# Learned estimates of DFT results

Task: estimate the ML model of a learned potential result for glassy Si0.81La0.19O0.95N0.64.
Answer: density 3.53 g/cm³

Q: What does an ML model of a learned potential give for glassy Te67Sb19Se14?
A: The density is 5.85 g/cm³.

Q: What does an ML model of a learned potential give for amorphous Ge34Sb9S39Se18?
A: The density is 3.81 g/cm³.

Task: estimate the ML model of a learned potential result for amorphous As56Hf44 oxynitride with 10% N.
Answer: density 4.94 g/cm³

Task: estimate the ML model of a learned potential result for glassy Si0.62Y0.38O1.38N0.28.
Answer: density 3.61 g/cm³

Q: What does an ML model of a learned potential give for glassy Te55Si27Ge18?
A: The density is 4.52 g/cm³.

Task: estimate the ML model of a learned potential result for glassy SiO2-La2O3-Ta2O5-Al2O3 (19 mol% La2O3, 16.2 mol% Ta2O5 and 5.6 mol% Al2O3, balance SiO2).
Answer: density 4.83 g/cm³

Task: estimate the ML model of a learned potential result for amorphous Ti40As38Al22 oxynitride with 38% N.
Answer: density 4.13 g/cm³

Task: estimate the ML model of a learned potential result for amorphous Ge15Se64S21.
Answer: density 3.57 g/cm³

Task: estimate the ML model of a learned potential result for amorphous Sb25Ge12Si6S57.
Answer: density 3.42 g/cm³

Task: estimate the ML model of a learned potential result for amorphous Si80Al20 oxide.
Answer: density 2.25 g/cm³

Q: What does an ML model of a learned potential give for glassy Te58Ge14S12As9Sb7?
A: The density is 5.12 g/cm³.